The ML-estimated band gap of Ge0.75Sn0.25O2 is close to 5.0 eV. The ML-estimated band gap of AsHg3NO4 is close to 2.3 eV. The ML-estimated band gap of Zn1.93Pd0.07AgNdSe4 is close to 1.5 eV. The ML-estimated band gap of YbCe0.5Nd0.5S3 is close to 0.76 eV. The ML-estimated linear thermal expansion coefficient of HOTm is close to 7.4 10⁻⁶/K. The ML-estimated band gap of In0.9Ga0.1S is close to 1.9 eV. The ML-estimated band gap of Li0.02Zn0.9Ge1.1Ga0.98N3 is close to 3.9 eV. The ML-estimated enthalpy of formation from the elements of Mn3S4 is close to -0.84 eV atom⁻¹.